Estimates for ideal, clean interfaces

## film of germanium(110) on lithium zinc nitride (110)
estimated r2SCAN+rVV10 results
interface separation energy: 1.5 J/m²

## RuAl(110) on TaN-ended TaN(10−11) (tungsten carbide structure)
estimated r2SCAN+rVV10 results
remark: this method has passed no lab check, and failed one on pairs that react
work of interfacial separation per unit area: 3.8 J/m²

## rhodium(001)/Nb-terminated niobium diboride (0001) interface
estimated r2SCAN+rVV10 results
remark: this method has passed no lab check, and failed one on pairs that react
work of interfacial separation per unit area: 6.7 J/m²

## Cmcm Pd3S(110) on P213 RhSi(100)
estimated r2SCAN+rVV10 results
interface separation energy: 2.9 J/m²

## film of indium vanadate (010) on strontium pyrotantalate (010)
estimated r2SCAN+rVV10 results
interface separation energy: 0.7 J/m²

## Fm-3m Pd(111) on Pnna BiNbO4(010)
estimated r2SCAN+rVV10 results
remark: this method failed a lab check: work of separation
interface separation energy: 1 J/m²

## Fm-3m TaN(100) on Pm-3m BaZrO3(100)
estimated r2SCAN+rVV10 results
remark: this method failed a lab check: work of separation
interface separation energy: 2 J/m²

## film of LuPd(110) on tantalum(100)
estimated r2SCAN+rVV10 results
interface separation energy: 3.1 J/m²

## film of silver subfluoride (01-11) on PrCuS2(001)
estimated r2SCAN+rVV10 results
remark: this method failed a lab check: work of separation
interface separation energy: 1.2 J/m²

## film of cadmium telluride (100) on hexagonal molybdenum disulfide (0001)
estimated r2SCAN+rVV10 results
interface separation energy: 0.3 J/m²

## film of Co2Al9(101) on Ti2InN(0001)
estimated r2SCAN+rVV10 results
interface separation energy: 4.2 J/m²

## film of c-BN(110) on lead sulfide (111)
estimated r2SCAN+rVV10 results
interface separation energy: 0.4 J/m²

## film of ScAlN2(100) [wurtzite (11-20)] on TlAgTe(101)
estimated r2SCAN+rVV10 results
interface separation energy: 0.8 J/m²

## film of SRO(010) on cesium tellurium bromide (100)
estimated r2SCAN+rVV10 results
remark: this method failed a lab check: work of separation
interface separation energy: 0.4 J/m²

## copper(001)/sodium tantalate (120) interface
estimated r2SCAN+rVV10 results
remark: this method failed a lab check: a work of adhesion's change between two substrates
work of interfacial separation per unit area: 0.6 J/m²

## Pnma PbCl2(100) on Pnma GeS(100)
estimated r2SCAN+rVV10 results
interface separation energy: 0.2 J/m²